Ba2TaNbCo2O10 (P-1) | ML-HSE06 hybrid DFT | electronic permittivity: 4.50
CaN₄Si₂Zn (Pca2₁, orthorhombic) | ML-r2SCAN meta-GGA | electronic permittivity by r2SCAN: 4.69
H₂O₆Se₂Zn (P2₁/c, monoclinic) | ML-r2SCAN and HSE06 | electronic permittivity: 3.01
Ag₄AlFe₂GaS₈ (P1̄, triclinic) | ML-r2SCAN meta-GGA | electronic permittivity: 7.56
Sc2Te2Se (Pbcn) | ML-HSE06 hybrid DFT | electronic permittivity: 10.0
GeMoSe₆Tl₂ (P2₁, monoclinic) | ML-HSE06, on the structure from r2SCAN+rVV10 | electronic permittivity in HSE06: 8.8
Ho2LuGa5O12 (Ia-3d) | ML-HSE06, on the structure from r2SCAN | electronic permittivity in HSE06: 3.65
F₄MoOSr (Pbcm, orthorhombic) | ML-HSE06 hybrid DFT | electronic permittivity: 3.21
pekovite (B₂O₈Si₂Sr) | ML-r2SCAN meta-GGA | electronic permittivity: 2.68
chalcopyrite silver gallium telluride | ML-r2SCANh | electronic permittivity: 8.9
Bi₃F₁₇Sr₄ (Cmme, orthorhombic) | ML-HSE06 hybrid DFT | electronic permittivity: 2.56
Bi₃F₁₀Lu₃O₄ (P2/c, monoclinic) | ML-HSE06 hybrid DFT | electronic permittivity: 3.31
O₆PbPt₂ (Pbcn, orthorhombic) | ML-r2SCAN meta-GGA | electronic permittivity: 10.2
silver antimonate (C2/m, monoclinic) | ML-r2SCAN meta-GGA | electronic permittivity: 4.37
FeGa₃La₄O₁₂ (P1̄, triclinic) | ML-HSE06 hybrid DFT | electronic permittivity: 4.58
AgNO₆Pb₂ (P2₁/c, monoclinic) | ML-HSE06 hybrid DFT | electronic permittivity: 4.53
As₂ClGe₃S₇Se₃ (Pnma, orthorhombic) | ML-r2SCAN and r2SCAN+rVV10 | electronic permittivity: 5.34
K₄MgO₃ (Cc, monoclinic) | ML-HSE06 hybrid DFT | electronic permittivity: 2.67
BiLiOSr₂ (P4/nmm, tetragonal) | ML-r2SCAN meta-GGA | electronic permittivity by r2SCAN: 7.51
La3Gd2ScBi4O15 (P-1) | ML-r2SCAN meta-GGA | electronic permittivity: 4.95
LiAgAu2F8 (Cc) | ML-r2SCAN and HSE06 | electronic permittivity: 2.84
P2O5 (C2/c) | ML-r2SCAN meta-GGA | electronic permittivity: 3.05
AlCr₇O₁₂ (P3, trigonal) | ML-r2SCAN+U and PBEsol+U | electronic permittivity: 6.25
Bi₂NbO₉ScTi (P2₁, monoclinic) | ML-HSEsol | electronic permittivity: 5.36
AgH₂NS₂Th (I4̄2d, tetragonal) | ML-r2SCAN meta-GGA | electronic permittivity: 6.04
NbSe2F2 (P-1) | ML-HSE06 hybrid DFT | electronic permittivity: 5.09
NbO₆ScSn (P2₁, monoclinic) | ML-HSE06 hybrid DFT | electronic permittivity: 4.42
As₄La₃Li₃ (I4̄3d, cubic) | ML-r2SCAN meta-GGA | electronic permittivity by r2SCAN: 12.7
AuLaSe₃Sr (I4̄, tetragonal) | ML-r2SCAN+rVV10 and PBEsol | electronic permittivity: 9.2
Bi₂CsK₂O₈RbSe₂ (C2, monoclinic) | ML-HSE06 hybrid DFT | electronic permittivity: 3.14
Bi₃O₇Ta (P1̄, triclinic) | ML-HSE06 hybrid DFT | electronic permittivity: 5.39
As₂BaMgSr (C2/c, monoclinic) | ML-r2SCAN and r2SCAN+rVV10 | electronic permittivity: 7.73